ML estimates for real and hypothetical materials.

With ML-HSE06+SOC, we obtain for ZnSe0.0625Te0.9375/AlAs on GaSb(001) (remark: this method failed a lab check) a conduction band offset ΔEc (positive if lower in ZnSe₀.₀₆₂₅Te₀.₉₃₇₅) of -0.60 eV.
With ML-HSE06+SOC, we obtain for ZnSe/Al0.9375Ga0.0625As0.8125P0.1875 on In0.1875Ga0.8125P(001) (remark: this method failed a lab check) a conduction band offset ΔEc (positive if lower in ZnSe) of -0.11 eV.
With ML-HSE06+SOC, we obtain for the In₀.₅₆₂₅Ga₀.₄₃₇₅As₀.₃₁₂₅P₀.₆₈₇₅–In₀.₁₈₇₅Ga₀.₈₁₂₅As₀.₃₁₂₅P₀.₆₈₇₅ heterointerface on AlAs₀.₁₈₇₅P₀.₈₁₂₅(001) (remark: this method failed a lab check) a conduction band offset ΔEc (positive if lower in In₀.₅₆₂₅Ga₀.₄₃₇₅As₀.₃₁₂₅P₀.₆₈₇₅) of 0.27 eV.
Calculations on Al0.6875Ga0.3125Sb/AlSb on Al0.875Ga0.125Sb(001) with ML-HSE06+SOC (remark: this method failed a lab check) yield a conduction band offset ΔEc (positive if lower in Al₀.₆₈₇₅Ga₀.₃₁₂₅Sb) of 0.01 eV.
Calculations on the InAsP (P fraction 0.6875)–Hg₀.₁₈₇₅Zn₀.₄₃₇₅Mg₀.₃₇₅S₀.₀₆₂₅Se₀.₅Te₀.₄₃₇₅ heterointerface on InP(001) with ML-HSE06+SOC (remark: this method failed a lab check) yield a conduction band offset ΔEc (positive if lower in InAs₀.₃₁₂₅P₀.₆₈₇₅) of 0.45 eV.
Calculations on the InAs–InSb heterointerface on GaAs(001) with ML-HSE06+SOC (remark: this method failed a lab check) yield a conduction band offset ΔEc (positive if lower in InAs) of 0.29 eV.
With ML-HSE06+SOC, we obtain for the InGaN (In fraction 0.25)–InAlN (In fraction 0.375) heterointerface on GaN(0001) (remark: this method failed a lab check) a conduction band offset ΔEc (positive if lower in In₀.₂₅Ga₀.₇₅N) of 0.29 eV.
Calculations on the InAlAs (In fraction 0.75)–AlSb heterointerface on In₀.₂₅Al₀.₇₅Sb(001) with ML-HSE06+SOC (remark: this method failed a lab check) yield a conduction band offset ΔEc (positive if lower in In₀.₇₅Al₀.₂₅As) of 1.15 eV.